A neutral missing Ni atom in LiNiZn3 in Cmcm (μ_Ni at the Ni-rich limit) was studied in ML-DFT-r2SCAN, where its E_form equals 0.96 eV.
Within ML-DFT-r2SCAN, a neutral Ti vacancy in Ti6MnFe5 in Cmmm (Ti-rich) is found to have an E_form of 3.25 eV.
Within ML-DFT-r2SCAN, a neutral missing B atom in CrB4 in C2/c (μ_B at the B-rich limit) is found to have an E_form of 2.34 eV.
A neutral missing C atom in VMn2C2 in Cmcm (μ_C at the C-rich limit) was studied in ML-DFT-r2SCAN, where its E_form equals 0.64 eV.
Within ML-DFT-r2SCAN, a neutral missing In atom in Y6InSi2 in Immm (μ_In at the In-rich limit) is found to have an E_form of 2.78 eV.
Within ML-DFT-r2SCAN, a neutral missing O atom in Ba3Sr8Mg3O14 in P31m (μ_O at the O-rich limit) is found to have an E_form of 6.21 eV.
A neutral missing Zn atom in CoRh3Zn2 in P4/mmm (μ_Zn at the Zn-rich limit) was studied in ML-DFT-r2SCAN, where its E_form equals 2.42 eV.
A neutral missing C atom in TiYC2 in Fd-3m (μ_C at the C-rich limit) was studied in ML-DFT-r2SCAN, where its E_form equals -0.61 eV.